## tetragonal Mn12FeSi26 (space group I4/m)
ML-r2SCAN meta-GGA results
magnitude of the spin polarization at the Fermi level: 39 %

## tetragonal BaSr2Ag2 (space group P4/mbm)
ML-r2SCAN meta-GGA results
maximum plasma frequency: 2.5 eV

## tetragonal CaMnF4 (space group I4/mcm)
ML-r2SCAN meta-GGA results
vibrational Helmholtz energy A_vib at 600 K: -96 meV/atom

## orthorhombic RhCuGa6 (space group Cmmm)
ML-r2SCAN meta-GGA results
theoretical density: 7.1 g/cm^3